# ML estimates for real and hypothetical materials (not simulated directly)

1. In2HgI8 (space group C2/m): ML-r2SCAN+U+rVV10 CBM effective mass 0.5 m0
2. Ga5V3Te2Se9 (space group Pmc2_1): ML-r²SCAN CBM effective mass 3 m0
3. KNaThF6 (space group P-3): ML-r²SCAN CBM effective mass 17 m0
4. Sn7TiO16 (space group C2): ML-r²SCAN CBM effective mass 0.3 m0